However they are worded, all statements below give machine-learned estimates of the named method's results, not calculations or measurements. Some random noise has been added.

The estimated r2SCAN value of the dopant segregation energy (positive if the dopant prefers the semiconductor interior to every interface site) for N on a host lattice site at an interface site in the RhGe/Si(001) stack (remark: an idealized interface) is about -2.03 eV.
The estimated r2SCAN value of the interfacial dopant segregation energy for Te on a host lattice site at the interface between Ni3Si and SiGe(001) (remark: an idealized interface) is -1.8 eV.
Note that the estimated r2SCAN segregation energy per dopant atom for Mg on a host lattice site at the ScP/Si(001) interface (remark: an idealized interface) is about -2.4 eV.
Going by estimated r2SCAN, the best-site segregation energy (interface minus semiconductor interior) for Mg on the Si sublattice placed at the amorphous Hf2La2O7-on-Si(001) interface (remark: an idealized interface; a learned potential made the glass) should be -1.47 eV.
According to estimated r2SCAN, the solute segregation energy (energy with the dopant at its preferred interface site less that with it in the semiconductor) for the YGe/Ge(001) heterointerface hosting B occupying one Ge site (remark: an idealized interface) equals about -0.8 eV.
In the estimated r2SCAN description of an interface between amorphous In0.9P0.1O1.6 and Si(001) containing an extra Na atom between lattice sites (remark: an idealized interface; a learned potential made the glass), the segregation energy per dopant atom is about -3.85 eV.
Note on one F atom in an interstitial position in the interfacial region of Gd3Si5 (AlB2 type with ordered vacancies)/Si(110) (remark: an idealized interface): interface segregation energy with estimated r2SCAN is -2.64 eV.
Within the estimated r2SCAN approximation, the interface segregation energy (lowest-energy interface site minus semiconductor bulk site) for the W_i defect at the Si(111) face beneath a layer of CuZn (remark: an idealized interface) takes the value about -0.8 eV.
Checked the estimated r2SCAN solute segregation energy (energy with the dopant at its preferred interface site less that with it in the semiconductor) for P on the Si sublattice at an interface site in the Mo3Si/SiGe(110) stack (remark: an idealized interface) and got -1.4 eV.
According to estimated r2SCAN, the segregation energy (best interface site versus semiconductor bulk, negative values favour pile-up) for TaC on Ge(001) with substitutional P on the Ge site at the interface (remark: an idealized interface) equals -1.24 eV.
Property: dopant segregation energy; system: an interstitial F atom sitting between the C49-TiSi2 (C49) film and the Ge(110) surface (remark: an idealized interface); estimated r2SCAN value: about -2.0 eV.
The dopant segregation energy that estimated r2SCAN assigns to interstitial Mn at the plane of contact between amorphous Y0.8Al0.2O1.5 and Si(001) (remark: an idealized interface; a learned potential made the glass) is 0.2 eV.
For a system consisting of Cr at an interstitial site located at the Ge(111)/Li boundary (remark: an idealized interface), the estimated r2SCAN segregation energy is -1.3 eV.
For a system consisting of Te occupying one Ge site at the junction of TiN (rock salt) and Ge(110) (remark: an idealized interface), the estimated r2SCAN interface segregation energy (referenced to the dopant inside the semiconductor, negative if the best interface site attracts it) is -2.4 eV.
